Task: estimate the ML-DFT (r2SCAN) result for the Zr$_{2}$Si/InAs(100) interface.
Answer: interfacial energy 0.00 J/m²

Task: estimate the ML-r2SCAN+rVV10 result for amorphous P45Se55 (remark: a learned potential made the glass).
Answer: density 3.62 g/cm³

Q: What does ML-DFT (r2SCAN) give for Ba3Cu7O12 [C2/m]?
A: The shear modulus is 27.8 GPa.

Task: estimate the ML-hybrid DFT (HSE06) result for a-GaAlSrO$_{x}$ (Ga:Al:Sr = 41:35:24) (remark: a learned potential made the glass).
Answer: predicted electronic band gap taking tail states into account 4.59 eV

Task: estimate the ML-r2SCAN+rVV10 with HSE06 band edges result for cubic RuAl(111)/tetragonal MgAs$_{4}$(100) (remark: this method failed a lab check).
Answer: φ$_{Bn}$ 0.74 eV

Q: What does ML-r2SCAN+rVV10 give for C7H5IP2S [P21/m]?
A: The electron effective mass is 3.0 m_e.

Task: estimate the ML-DFT (r2SCAN) result for Sc$_{6}$Cr$_{2}$W [Immm].
Answer: shear modulus 35.1 GPa

Task: estimate the ML-DFT (r2SCAN) result for a-Si-Sr-Sc-Ti-O-N (cation ratio Si:Sr:Sc:Ti = 63:18:14:5, N/(N+O) = 0.14) (remark: a learned potential made the glass).
Answer: energy of formation (E$_{form}$) -2.85 eV/atom

Q: What does ML-DFT (r2SCAN) give for NaLi$_{2}$PaAs$_{2}$Os$_{3}$S$_{8}$ [P2/m]?
A: The ε$_{elec}$ from r2SCAN is 11.1.

Q: What does ML-DFT (r2SCAN) give for YScGa$_{4}$N$_{6}$ [P2/m]?
A: The shear modulus is 92 GPa.

Task: estimate the ML-DFT-PBEsol result for ScCoLi2Al11 [P4mm].
Answer: K$_{0}$ 83 GPa

Task: estimate the ML-hybrid DFT (HSE06) result for Na$_{7}$NbP$_{4}$ [Pmn2$_{1}$].
Answer: predicted energy gap 2.02 eV